Estimates from a network trained on simulations for possibly hypothetical materials (not first-principles results):

## V9Cu6ReW17Au3 (Pmma)
ML-r2SCAN, from the Fermi surface results
average plasma frequency ωp: 3.26 eV

## Ce9InBi3C5 (Pm)
ML-r2SCAN, from the Fermi surface results
average plasma frequency ωp: 1.00 eV

## ScMg2Zn9 (R-3m)
ML-r2SCAN results
plasma frequency ωp: 4.69 eV

## NbMg2Zr (P4mm)
ML-r2SCAN results
plasma frequency ωp: 4.02 eV

## SrLa3Te4 (R-3m)
ML-r2SCAN+rVV10 results
plasma frequency ωp: 3.34 eV

## BiIr4Cu (P4/mmm)
ML-r2SCAN results
plasma frequency ωp: 4.93 eV

## La2YSn3 (Pmm2)
ML-r2SCAN results
plasma frequency ωp: 2.65 eV

## Mg4GeN3 (P6_3/mmc)
ML-r2SCAN, from the Fermi surface results
average plasma frequency ωp: 3.76 eV

## Y2AmZn3C (Fmmm)
ML-r2SCAN results
plasma frequency ωp: 2.25 eV

## Hf4Ta4Ni3Ir21 (P3m1)
ML-r2SCAN results
plasma frequency ωp: 2.68 eV

## Zr4Tc12P3Pt (P-4m2)
ML-r2SCAN results
plasma frequency ωp: 2.82 eV

## TiMn2C2 (P-3m1)
ML-r2SCAN results
plasma frequency ωp: 3.59 eV

## CrFe3Te6 (R-3)
ML-r2SCAN results
plasma frequency ωp: 1.75 eV

## SrLaSn (P6_3/mmc)
ML-r2SCAN results
plasma frequency ωp: 2.05 eV

## Y5Nb10Si8As4Pt3 (P3m1)
ML-r2SCAN results
plasma frequency ωp: 2.12 eV

## V6CoB2Mo7Rh (R-3m)
ML-r2SCAN results
plasma frequency ωp: 2.87 eV

## Y9MgZn4Co21Cu7 (P-1)
ML-r2SCAN results
plasma frequency ωp: 2.36 eV

## Se2Au3Zn3 (Immm)
ML-r2SCAN results
plasma frequency ωp: 4.31 eV

## Gd8Y4Sn3Ru9 (P2/m)
ML-r2SCAN results
plasma frequency ωp: 2.29 eV

## TmZn2Sb (P6_3/mmc)
ML-r2SCAN results
plasma frequency ωp: 2.63 eV

## BaLaGe4Rh4 (F-43m)
ML-r2SCAN results
plasma frequency ωp: 3.35 eV

## Ni3AlBe (P6_3/mmc)
ML-r2SCAN results
plasma frequency ωp: 4.75 eV

## Sm8GePRu6 (R3m)
ML-r2SCAN results
plasma frequency ωp: 1.97 eV

## Nb6VMg5 (Immm)
ML-r2SCAN results
plasma frequency ωp: 2.75 eV

## Mg12Zn6Ag5Rh2 (P4/mmm)
ML-r2SCAN results
plasma frequency ωp: 6.25 eV

## Y3Ni2Sn7 (Cmmm)
ML-r2SCAN results
plasma frequency ωp: 3.69 eV

## Sr6Mg5In6SnAu5 (Immm)
ML-r2SCAN results
plasma frequency ωp: 3.23 eV

## Sc4Ru2PdIn (R-3m)
ML-r2SCAN results
plasma frequency ωp: 4.03 eV

## Tl2U3S8 (C2/m)
ML-r2SCAN+rVV10 results
plasma frequency ωp: 0.55 eV

## Mo2IrC3 (R-3m)
ML-r2SCAN results
plasma frequency ωp: 4.92 eV

## Mn5C4O (R-3m)
ML-r2SCAN results
plasma frequency ωp: 2.91 eV

## Mg2IrAgGa4 (P2/m)
ML-r2SCAN results
plasma frequency ωp: 5.19 eV